Approximate values from a learned model (not calculations).

Sc₃RuC₄ contact on ZnTe(110) by ML-r2SCAN meta-GGA => interfacial energy γ -0.11 J/m2
Zn6Si5Ge4O24 in P-1, Zn migration by the vacancy mechanism, charge: 2, path: the easiest by ML-r2SCAN on a learned potential's paths => migration energy barrier 1.01 eV
Pnnm CuSe₂(010)/Pnma CaTiO₃(010) Schottky contact by ML-r2SCAN+rVV10 with HSE06 band edges (remark: this method failed a lab check) => n-type Schottky barrier height 2.04 eV
Ti(0001) on LiNbO3(11−20) (lithium niobate structure) by ML-r2SCAN+rVV10 with HSE06 band edges => n-type Schottky barrier height 0.69 eV
amorphous Hf₁₆.₃Ti₈Ta₇.₇O₆₇.₉ by ML-r2SCAN with HSE06's shift (remark: a learned potential made the glass; this method failed a lab check) => estimated Eg (Tauc) 4.36 eV
NaBa₂NiO₆ in Fm-3m by ML-r2SCAN meta-GGA => plasma frequency 1.64 eV
film of P2₁3 RuSi(110) on P-3m1 SrMg₂N₂(10-11) by ML-r2SCAN+rVV10 (remark: this method failed a lab check) => ideal work of separation 1.66 J/m2
Cu₂MoSe₄ in I-42m by ML-r2SCAN meta-GGA => estimated energy band gap 1.05 eV
Mn₃Fe in Pmm2 by ML-r2SCAN meta-GGA => room-temperature resistivity 49 uOhm cm
ScAgHfS₄ in Imma, at a temperature of 300 K by ML-r2SCAN meta-GGA => kL (no isotope scattering) 2.40 W/m·K
KNbO₃/Ba₀.₅Ca₀.₅Sn₀.₇₅Ti₀.₂₅O₃ interface (substrate: Ba₀.₅Ca₀.₅Zr₀.₅Hf₀.₅O₃(001)) by an ML model of a dielectric-dependent hybrid + spin-orbit coupling (remark: this method failed a lab check) => ΔEv (KNbO₃ relative to Ba₀.₅Ca₀.₅Sn₀.₇₅Ti₀.₂₅O₃) 0.65 eV
AlFe₈ in Pm by ML-r2SCAN meta-GGA => estimated energy band gap 0.00 eV
Nb₂CuSbO₆ in P2₁/c, germanium at the niobium position (Ge_Nb), in the growth limit that most favours this defect by ML-r2SCAN with HSE06 band edges (remark: further charges may be stable) => defect formation energy with EF halfway between the VBM and CBM 0.75 eV
Ag(111) in contact with YPO₄(100) (zircon type) by ML-r2SCAN+rVV10 (remark: this method failed a lab check) => ideal work of separation 0.62 J/m2
KZrFeO₄ in P2/m by ML-HSE06 hybrid DFT => estimated energy band gap 3.73 eV
Th₂Zn₃Po₃Se₄ in P-1, native zinc interstitial (Znᵢ), in the growth limit that most favours this defect by ML-r2SCAN+rVV10 with HSE06 band edges (remark: further charges may be stable) => defect formation energy with EF halfway between the VBM and CBM 1.10 eV